compound  symmetry  method  mh [mₑ]
orthorhombic YAsSeSO  Cmcm  ML-r²SCAN+rVV10  0.277